Calculated results with some random noise added

compound; symmetry; case; functional; pair binding energy (> 0 is attractive) for C_O^{•} + F_O^{•} ⇌ (C_O-F_O)^{••} [eV]
monoclinic HfO2; P2_1/c, no. 14; (C_O–F_O) defect complex; approximate HSE06; -0.36